# A fitted model's guesses

When CuW5Sb3 (P6_3/mcm, hexagonal) is calculated with ML-r²SCAN, the bulk modulus B0 is 176 GPa.